LiAlZn₃HgS₆ (P6₃mc, no. 186) | ML-r2SCAN | maximum polar-mode LO frequency ω_LO: 482 cm^-1
ordered BeTe₀.₇₅Se₀.₂₅ (P-4m2, no. 115), H interstitial defect, under the most favorable growth conditions for the defect | ML-r2SCAN with HSE06 band edges (remark: further charges may be stable) | E_f(q = -1, E_F = E_VBM): 3.11 eV
Sr₂Ag₅Zn₂ (P4/mmm, no. 123) | ML-r2SCAN | maximum plasma frequency: 5.70 eV
CaHfP2O8 (I-4m2) | ML-r2SCAN | conduction-band polaron binding energy: 343 meV
Sc₃Co₂Sn₃ (Cmcm, no. 63) | ML-r2SCAN | ρ × λ (worst axis): 55 ×10⁻¹⁶ Ω m²
Tl(0001) on Ni2Si(101) (Co2Si structure) | ML-r2SCAN+rVV10 (remark: this method failed a lab check) | W_adh (upper limit 2 × metal surface energy): 0.92 J/m²
Pt₅Au₂In₄ (C2/m, no. 12) | ML-r2SCAN | ρ × λ (worst axis): 21.3 ×10⁻¹⁶ Ω m²
Ga₇GeSb₅Se₄ (P-42₁m, no. 113), at 300 kelvin | ML-r2SCAN+rVV10 | lattice thermal conductivity of a polycrystal with 100 nm grains: 4.09 W/(m K)
CaTlBiF₆ (P4₂nm, no. 102) | ML-HSE06 | n_max − n_min: 0.030
Pd4InSe8 (F-43m) | ML-r2SCAN | imaginary part of the interband dielectric function at 0.75 eV: 12.3
MoIr₄ (Immm, no. 71) | ML-r2SCAN | daylight transmission at 10 nm thickness: 7.60 %
ZnGa₂SnN₄ (Pbca, no. 61) | ML-r2SCAN | highest Γ-point LO phonon wavenumber: 730 cm^-1
rhombohedral KBiS₂(10-14)/hexagonal ZnO(0001)B junction, fit 3 | ML-r2SCAN+rVV10 | minimum distance across the interface d_min: 2.26 angstrom
YInXe3F18 (R-3) | ML-r2SCAN | conduction-band polaron binding energy: 275 meV
BaCaAuGa₃ (Fmmm, no. 69) | ML-r2SCAN | imaginary part of the interband dielectric function at 0.5 eV: 45.4
LaBiSbRh (Imm2) | ML-r2SCAN+rVV10 | imaginary part of the interband dielectric function at 1.25 eV: 23.4